These calculated values have been blurred a little, so none is exact

compound & symmetry & case & theory & remark & result \\
\hline
4H-SiC & - & Cl on C's site next to Sc on Si's site & approximate HSE06 & - & -1/-2 level below the conduction band minimum -0.2 eV \\
diamond cubic Si & - & nearest-neighbour configuration of one Bi atom in place of a host Si atom and Pt occupying one Si site & approximate HSE06 & Bi_Si–Pt_Si(-1) has rearranged away from the named sites; Bi_Si–Pt_Si(-2) has rearranged away from the named sites; at or just beyond a band edge in HSE06 & -1/-2 level below the conduction band minimum -0.29 eV \\
rutile GeO2 & P42/mnm & missing germanium atom & approximate HSE06 & v_Ge can rearrange into a lower defect & -2/-3 level below the conduction band minimum 2.15 eV \\
B1 MgO & - & O vacancy & approximate HSE06 & - & +1/0 level below the conduction band minimum 2.82 eV \\
α-quartz SiO2 & - & F at a site normally held by O next to the Mg_Si substitutional defect & approximate HSE06 & - & transition level below conduction band (0/-1) 6 eV \\
wurtzite AlN & - & carbon on the nitrogen site beside substitutional boron on the aluminum sublattice & approximate HSE06 & B_Al–C_N(+5) has rearranged away from the named sites; B_Al–C_N(+5) may not be converged; B_Al–C_N(+3) has rearranged away from the named sites & depth of the +5/+3 level below the CBM 5.09 eV \\
HfSiO4 & I41/amd & complex of an Y atom occupying a Hf site and a vacant O site & approximate HSE06 & - & transition level below conduction band (-1/-2) -0.09 eV \\
bixbyite Sc2O3 & - & H interstitial next to an extra, interstitial H atom & approximate HSE06 & - & 0/-2 level below the conduction band minimum 1.81 eV \\
diamond (C) & - & Al_C-V_C complex & approximate HSE06 & Al_C–v_C(-3) may not be converged & -2/-3 level below the conduction band minimum 1.66 eV \\
β-Ga2O3 & - & Zn-on-Ga substitution and substitutional Si on the Ga site on neighbouring sites & approximate HSE06 & - & +1/0 level below the conduction band minimum 3.18 eV \\
rhombohedral LaAlO3 & - & V_Al-V_O pair & approximate HSE06 & the host may rearrange around v_Al–v_O(+1) & CBM-referenced depth of ε(+1/-1) 4.73 eV \\
rutile (TiO2) & - & Mg at a site normally held by Ti adjacent to F substituting for O & approximate HSE06 & sensitive to the host's soft mode; the host may rearrange around F_O–Mg_Ti(+1) & transition level below conduction band (+1/-1) 2.61 eV \\